At the ML-r²SCAN level, Mg2Ti5Fe5Sb2Ir2 (R-3m) shows a magnetisation of 0.00 T.
According to ML-r²SCAN, Zn4CuMn (P4/mmm, #123) has a magnetisation of 0.53 T.
At the ML-r²SCAN level, Np8YbHg4Rb3O32 (P1, #1) shows a magnetisation of 0.03 T.
According to ML-r²SCAN, IrLa2Sr3 (I4/mmm, #139) has a magnetisation of 0.02 T.
At the ML-r²SCAN level, RuCu2GdBa2O8 (P4/mbm, #127) shows a magnetisation of 0.00 T.
At the ML-r2SCAN+rVV10 level, GdLa2Na3Se6 (Pm, #6) shows a magnetisation of 0.08 T.
At the ML-r²SCAN level, IrSeO4 (Pnc2) shows a magnetisation of 0.02 T.
According to ML-r²SCAN, CoLa6Se4 (Cmcm, #63) has a magnetisation of 0.02 T.
At the ML-r2SCAN+U level, In2Cr4CaNaO16 (P3, #143) shows a magnetisation of 0.04 T.
According to ML-r²SCAN, Au24MoAl23S24 (P1, #1) has a magnetisation of 0.02 T.
According to ML-r²SCAN, TiNi7Hg3 (P-3) has a magnetisation of 0.15 T.
At the ML-r2SCAN+D3 level, OsI3 (P63/mcm) shows a magnetisation of 0.01 T.
At the ML-r2SCAN+rVV10 level, TaY2FeS6 (I41/amd, #141) shows a magnetisation of 0.01 T.
According to ML-r²SCAN, Sr3FeVReO9 (P-3m1) has a magnetisation of 0.14 T.
According to ML-r²SCAN, LiVAu6 (Fm-3m) has a magnetisation of 0.00 T.
According to ML-r²SCAN, Ca2Ni4PdGe3 (P-4m2) has a magnetisation of 0.04 T.